Machine-learning estimates, not calculations

Q: What does ML-r²SCAN+rVV10 give for NiAl(111) deposited on Mo₃Ga(111)?
A: The work of separation is 5.1 J m-2.